At the ML-r2SCAN meta-GGA level, Ba2CaSiSnPtO10 (P-1, #2) shows an electron effective mass of 11 m₀.
According to ML-r²SCAN+D3, amorphous Ge13Si7S75Te5 (remark: a learned potential made the glass) has an energy of formation of -0.2 eV atom⁻¹.
At the ML-r²SCAN+rVV10 level, RbNa8Ga3P6 (Pnma, #62) shows an average linear thermal expansivity at T = 300 K of 24 10⁻⁶/K.
At the ML-HSE06 with spin–orbit coupling level, In0.25Ga0.75As0.75Sb0.25/In0.6875Al0.3125As0.5Sb0.5 on InP(110) (remark: this method failed a lab check) shows a valence band step from In0.6875Al0.3125As0.5Sb0.5 to In0.25Ga0.75As0.75Sb0.25 of -0.3 eV.